# Neural-network predictions

With ML-r²SCAN+rVV10 with HSE06 band edges, we obtain for a tellurium interstitial in cubic ordered Cd0.75Zn0.25Te in #215 (under the most favorable growth conditions for the defect) (remark: further charges may be stable) a formation energy with Fermi level in mid gap of 1.73 eV.

Calculations on a samarium dopant on an yttrium site in trigonal Y2O2S in #164 (under the most favorable growth conditions for the defect) with ML-r²SCAN with HSE06 band edges (remark: further charges may be stable) yield a formation energy with Fermi level in mid gap of 0.13 eV.

With ML-r²SCAN with HSE06 band edges, we obtain for a fluorine dopant on an oxygen site in foordite (SnNb2O6) (under the most favorable growth conditions for the defect) (remark: further charges may be stable) a formation energy with Fermi level in mid gap of 0.06 eV.

Calculations on a vacant oxygen site in monoclinic HfSnGe2O7 in #5 (under the most favorable growth conditions for the defect) with ML-r²SCAN with HSE06 band edges (remark: further charges may be stable) yield a formation energy with Fermi level in mid gap of 1.34 eV.

With ML-r²SCAN with HSE06 band edges, we obtain for an actinium interstitial in orthorhombic Ac2WO6 in #29 (under the most favorable growth conditions for the defect) (remark: further charges may be stable) a formation energy with Fermi level in mid gap of 0.29 eV.

With ML-r²SCAN+rVV10 with HSE06 band edges, we obtain for a tellurium dopant on an antimony site in orthorhombic BiSbSe3 in #62 (under the most favorable growth conditions for the defect) (remark: further charges may be stable) a formation energy with Fermi level in mid gap of 0.33 eV.

Calculations on an iron dopant on a cadmium site in orthorhombic CdAl2S4 in #63 (under the most favorable growth conditions for the defect) with ML-r²SCAN with HSE06 band edges (remark: further charges may be stable) yield a formation energy with Fermi level in mid gap of 0.15 eV.

Calculations on Ag vacancy in SrAg2GeS4 in I222 (in the growth that favours it most) with ML-r²SCAN with HSE06 band edges (remark: further charges may be stable) yield a formation energy with Fermi level in mid gap of -0.71 eV.

With an ML model of the study of a defect (r²SCAN, against HSE06's band edges), we obtain for a tantalum dopant on a silver site in orthorhombic Ag2GeSeS2 in #36 (remark: further charges may be stable) a defect's formation energy in mid-gap, under the growth that favours it of 2.85 eV.

Calculations on an oxygen interstitial in monoclinic Zn3Se2O in #9 (under the most favorable growth conditions for the defect) with ML-r²SCAN with HSE06 band edges (remark: further charges may be stable) yield a formation energy with Fermi level in mid gap of 1.92 eV.

With an ML model of the study of a defect (r²SCAN, against HSE06's band edges), we obtain for Al on Ge's site in Mg2Ge2As3P in C2 (remark: further charges may be stable) a defect's formation energy in mid-gap, under the growth that favours it of 0.35 eV.

With ML-r²SCAN with HSE06 band edges, we obtain for a fluorine dopant on an arsenic site in monoclinic ordered CdSiAs0.5P1.5 in #5 (under the most favorable growth conditions for the defect) (remark: further charges may be stable) a formation energy with Fermi level in mid gap of 1.85 eV.

With an ML model of the study of a defect (r²SCAN+rVV10, against HSE06's band edges), we obtain for interstitial F in Hg2CdTe2Se in Cmc21 (remark: further charges may be stable) a defect's formation energy in mid-gap, under the growth that favours it of 0.83 eV.

Calculations on a nickel dopant on a calcium site in monoclinic CaBi2O4 in #12 (under the most favorable growth conditions for the defect) with ML-r²SCAN with HSE06 band edges (remark: further charges may be stable) yield a formation energy with Fermi level in mid gap of 0.47 eV.

Calculations on an oxygen dopant on a nitrogen site in orthorhombic ordered Sc0.25Al0.75N in #38 with an ML model of the study of a defect (r²SCAN, against HSE06's band edges) (remark: further charges may be stable) yield a defect's formation energy in mid-gap, under the growth that favours it of -0.57 eV.

Calculations on a molybdenum dopant on an aluminum site in cubic ordered AlSb0.25As0.75 in #215 (under the most favorable growth conditions for the defect) with ML-r²SCAN+rVV10 with HSE06 band edges (remark: further charges may be stable) yield a formation energy with Fermi level in mid gap of 2.71 eV.